Estimates for ideal, clean interfaces

Within ML-r²SCAN+rVV10, an α-Ga(001)/body-centered cubic Li(111) stack is found to have a work of separation of 2.13 J/m².
a cubic Laves phase NdMg$_2$(110)/tetragonal PdHg(110) stack was studied in ML-r²SCAN+rVV10, where its work of separation equals 2.32 J/m².
a rhombohedral Bi(0001)/cubic TiRu(111) stack was studied in ML-r²SCAN+rVV10, where its work of separation equals 2.43 J/m².
a tetragonal TaMoN(001)/wurtzite-stannite Cu$_2$MgSiS$_4$(010) stack was studied in ML-r²SCAN+rVV10 (remark: this method failed a lab check: work of separation), where its work of separation equals 0.91 J/m².
Within ML-r²SCAN+rVV10, a hexagonal close-packed Os(0001)/body-centered cubic Nb(111) stack is found to have a work of separation of 4.8 J/m².
a cubic ScSb(100)/hexagonal CaIn$_2$P$_2$(0001) stack was studied in ML-r²SCAN+rVV10 (remark: this method failed a lab check: work of separation), where its work of separation equals 1.24 J/m².
Pm-3n Mo3Ga(110) on Im-3m Ir3Ge7(110) was studied in ML-r²SCAN+rVV10, where its work of separation equals 4.12 J/m².
Within ML-r²SCAN+rVV10, a cubic Rb$_2$S(110)/hexagonal CaP(10$\bar{1}$0) stack is found to have a work of separation of 1.03 J/m².